Q: What does ML-hybrid DFT (HSE06) give for an interstitial H atom in vanadia (space group Pnma, #62) (remark: further charges may be stable)?
A: The (0/+1) donor level above the valence band is 2.6 eV.

Task: estimate the ML model of a learned potential result for 33.3La2O3-41.3SiO2-25.3TiO2 glass (mol%).
Answer: mass density ρm 4.9 g/cm³